Calculated results with some random noise added

| Formula | Space group | System | Theory | Remark | Result |
|---|---|---|---|---|---|
| InGaZnO4 | P2/m | migration of interstitial bromine, ordered crystalline, charge -1 | approximate r2SCAN | r2SCAN's barrier changed by -0.40 eV from the smaller supercell to the larger, so it may not be converged in the cell's size; In r2SCAN another form that isn't compact lies up to 0.2 eV below the one that the barrier counts from | diffusion barrier (along [0 1 0]) 1.05 eV |
| Si | Fd-3m | vanadium migration by the interstitial mechanism, diamond-cubic, charge 0, unpaired electrons: 1 | approximate r²SCAN | If the spin changes on the way, to 5 unpaired electrons, the barrier in r2SCAN could be as low as 1.18 eV; In HSE06 the form with 5 unpaired electrons is 0.09 eV lower, and its own barrier is 1.00 eV; If the spin changes on the way, to 3 unpaired electrons, the barrier in r2SCAN could be as low as 1.38 eV; If the spin changes on the way, to 3 unpaired electrons, the barrier in HSE06 could be as low as 1.12 eV | E_mig for 3D diffusion 1.46 eV |